Crystal; Functional; Gibbs free energy of grain boundary segregation [eV]
aluminum containing dissolved palladium at 900 kelvin; ML-r2SCAN; -0.4
copper containing dissolved rhenium at 900 kelvin; ML-r2SCAN; -0.3
cobalt containing dissolved germanium at 600 kelvin; ML-r2SCAN; -0.3
aluminum containing dissolved hafnium at 450 kelvin; ML-r2SCAN; -0.3
palladium containing dissolved scandium at 650 kelvin; ML-r2SCAN; -0.1
ruthenium containing dissolved selenium at 400 kelvin; ML-r2SCAN; -1.3
Ge solute in hcp Co at 750 K; ML-r2SCAN; -0.3
aluminum containing dissolved fluorine at 700 kelvin; ML-r2SCAN; -0.7
In in Co at 750 K; ML-r2SCAN; -0.7
P in Pd at 600 K; ML-r2SCAN; -1.3
Re in Cu at 450 K; ML-r2SCAN; -0.3
aluminum containing dissolved thallium at 400 kelvin; ML-r2SCAN; -0.8